Estimated by a model fitted to DFT

Formula; Functional; Remark; W_sep [J/m^2]
ErSb (100)/BaTiF6 (11-20); surrogate r²SCAN+rVV10; this method failed a lab check: work of separation; 0.57
P-3m1 Ta2C(0001) on R-3m LiCoO2(10-14); surrogate r²SCAN+rVV10; this method failed a lab check: work of separation; 3.85
Mo3Ga (110)/Nb (110); surrogate r²SCAN+rVV10; -; 4.8
Ti3AlN (100)/VIr3 (100); surrogate r²SCAN+rVV10; -; 4.97
YbIn (100)/WC (10-10); surrogate r²SCAN+rVV10; -; 3.12
NbC (100)/Co2FeAl (110); surrogate r²SCAN+rVV10; -; 2.84
NbIr3 (100)/tetragonal MoO2 (100); surrogate r²SCAN+rVV10; -; 2.97
Fd-3m LaNi2(100) on P63/mmc Tl(10-10); surrogate r²SCAN+rVV10; -; 1.75